Estimates, from a fitted model

For each compound: ML-estimated elastic constant C44 [GPa]; ML-estimated volume per atom [Å³]; ML-estimated thermal conductivity κ [W m⁻¹ K⁻¹]; ML-estimated bulk modulus B [gigapascals]
Ga2 Hg4 O14 Te2 Zn1: 38, 12.87, 1.94, 130
PN: 30, 13.00, 48.0, 59
Mg<sub>0.02</sub>Pb<sub>0.98</sub>O<sub>2</sub>H<sub>0.24</sub>: 39, 13.61, 2.04, 110